Estimates, from a fitted model

Columns: ML-estimated E_g [eV]; ML-estimated melting temperature T_m [kelvin]; ML-estimated Debye characteristic temperature [kelvins]; ML-estimated modulus of compression [GPa]; ML-estimated highest phonon frequency [cm⁻¹]
Ag0.9DyZn0.1Se2 1.77, 1401, 208, 58, 206
Li2AuBr4.8N0.2O15 2.92, 509, 226, 22.5, 1006
Cs2Al2P2O7 6.64, 1355, 329, 40.1, 1078
Cd3Te2Cl2 2.57, 908, 150, 30.1, 232
Cd2H19Sn11Se4N7 1.61, 566, 182, 19.4, 1982
CsScTe2 1.78, 1462, 177, 29.1, 232
Cs3B3P4S16 3.38, 819, 203, 15.6, 820
Be2.97Mg0.03N2 (No. 206) 3.86, 2031, 1289, 224, 1051